Values estimated by a neural network for possibly hypothetical materials (not calculations)

tetragonal AgYTe2(101)/tetragonal ZrO2(001) heterojunction
functional: ML-r2SCAN+rVV10 with HSE06 band edges
ΔEc (film relative to the substrate): -0.31 eV

orthorhombic YCuS2(100)/rhombohedral CuRhO2(01-12) heterojunction
functional: ML-r2SCAN+rVV10 with HSE06 band edges
ΔEc (film relative to the substrate): 0.54 eV

monoclinic Ba2Bi2O5(100)/anti-Ruddlesden–Popper Ca4Bi2O(001) heterojunction
functional: ML-r2SCAN+rVV10 with HSE06 band edges
ΔEc (film relative to the substrate): -0.96 eV

P-4m2 InGaAs2(100) [zincblende (110)] on Pnma Cd2GeAs4(100)
functional: ML-r2SCAN+rVV10 with HSE06 band edges
ΔEc (film relative to the substrate): -0.36 eV

hexagonal AlN(10-10)/hexagonal MoTe2(0001) heterojunction
functional: ML-r2SCAN+rVV10 with HSE06 band edges
ΔEc (film relative to the substrate): 3.08 eV

tetragonal SrS2(112)/hexagonal ZnO(11-20) heterojunction
functional: ML-r2SCAN+rVV10 with HSE06 band edges
ΔEc (film relative to the substrate): 1.78 eV

β-BaCu4S3(010)/TiO2(101) [I41/amd] heterojunction
functional: ML-r2SCAN+rVV10 with HSE06 band edges
ΔEc (film relative to the substrate): 0.36 eV

rhombohedral AgScO2(01-12)/monoclinic BiVO4(11-1) heterojunction
functional: ML-r2SCAN+rVV10 with HSE06 band edges
ΔEc (film relative to the substrate): 1.04 eV

orthorhombic Ta3N5(001)/tetragonal K2PdCl4(001) heterojunction
functional: ML-r2SCAN+rVV10 with HSE06 band edges
ΔEc (film relative to the substrate): 1.22 eV

orthorhombic Sc2S3(001)/cubic HfO2(110) heterojunction
functional: ML-r2SCAN+rVV10 with HSE06 band edges
ΔEc (film relative to the substrate): -1.72 eV

F-43m InSb(110) on Cmc21 BaZnF4(010)
functional: ML-r2SCAN+rVV10 with HSE06 band edges
ΔEc (film relative to the substrate): -1.99 eV

P4/nmm PrSF(001) on Fm-3m LiBr(100)
functional: ML-r2SCAN+rVV10 with HSE06 band edges
remark: 4f levels left out
ΔEc (film relative to the substrate): -3.59 eV